Properties predicted by machine learning for known or invented materials (not simulated directly)

cubic Mn<sub>8</sub>Al<sub>3</sub>In<sub>4</sub>Ga (I-43m)
functional: ML-r²SCAN
largest atomic moment: 3.83 μB

tetragonal Sr<sub>15</sub>Cu<sub>8</sub>ZnW<sub>8</sub>O<sub>48</sub> (P-4m2)
functional: ML-r2SCAN+U
largest atomic moment: 0.72 μB